Rough figures, taken from calculations and perturbed at random

α-quartz SiO2, Hf on the Si site paired with a missing O atom / approximate HSE06 / defect-pair binding energy for Hf_Si(0) + v_O(-1) → Hf_Si–v_O(-1) 0.85 eV
β-Si3N4, interstitial O next to interstitial O / approximate HSE06 (remark: O_i–O_i can rearrange into a lower defect) / charge-neutral pair binding energy 0.65 eV
w-AlN, single Mg atom replacing Al directly beside a single C atom replacing N / approximate HSE06 / binding energy evaluated at mid-gap -0.63 eV
zinc-blende GaAs (F-43m), arsenic vacancy paired with a H_i interstitial / approximate HSE06 (remark: v_As–H_i can rearrange into a lower defect; v_As can rearrange into a lower defect) / binding energy (attraction positive) for v_As(-1) + H_i(+1) → v_As–H_i(0) 2.03 eV
α-Al2O3, Cl_O-F_O pair / approximate HSE06 / neutral-state association energy 2.04 eV
monoclinic HfO2, In_Hf-Mg_Hf pair / approximate HSE06 (remark: the host may rearrange around In_Hf–Mg_Hf(0); the host may rearrange around Mg_Hf(+1)) / energy released by the reaction In_Hf(-1) + Mg_Hf(+1) → In_Hf–Mg_Hf(0) 1.19 eV
monoclinic ZrO2, Si on Zr's site next to Ta on Zr's site / approximate HSE06 (remark: some electrons of Si_Zr–Ta_Zr(-2) may be the host's own; some electrons of Si_Zr(-2) may be the host's own) / binding energy (positive if they attract) (Si_Zr(-2) + Ta_Zr(0) → Si_Zr–Ta_Zr(-2)) -0.09 eV
4H-SiC, As_Si-O_C pair / approximate HSE06 / binding energy at E_F = the conduction band's bottom 2.32 eV